Machine-learning estimates, not calculations

Crystal & Functional & Interfacial work of separation [J/m2] \\
\hline
Pm$\bar{3}$m LaZn(111)/P$\bar{3}$m1 titanium ditelluride (0001) & ML-estimated r2SCAN+rVV10 & 1.4 \\